Machine-learning estimates, not calculations

{"compound": "m-hafnium(IV) oxide", "system": "Re(Hf)-Na(Hf) complex", "method": "surrogate HSE06", "binding energy (Fermi level at the host's own trapped hole's level, energy cost of separating the pair) [eV]": -0.5}